Estimated by a model fitted to DFT

Compound  Theory  Remark  Work of separation [J/m²]
Cu(111)/Ca3VN3(001)  ML-predicted r2SCAN+rVV10  this method failed a lab check: work of separation  1.89
P4132 Mo3Al2C(110) on Pnma Ni2Ge(100)  ML-predicted r2SCAN+rVV10  -  3.62
Sn(100)/CuInSe2(101)  ML-predicted r2SCAN+rVV10  this method failed a lab check: work of separation  0.59
Cr3C2(100)/NdTe(100)  ML-predicted r2SCAN+rVV10  -  2.29
Ca(111)/YCu5(0001)  ML-predicted r2SCAN+rVV10  -  2.24
Th(111)/TbHg(100)  ML-predicted r2SCAN+rVV10  -  2.45
CaNb2O4(011)/ScAlN2(110) [wurtzite (10-10)]  ML-predicted r2SCAN+rVV10  -  2.35
RhSi(100)/InGaSb2(001) [zincblende (100)]  ML-predicted r2SCAN+rVV10  this method failed a lab check: work of separation  1.68